| crystal | space group | system | method | surface energy [J/m²] |
|---|---|---|---|---|
| CaGa2 | #191 | (11-22) surface plane | ML-r2SCAN | 0.9 |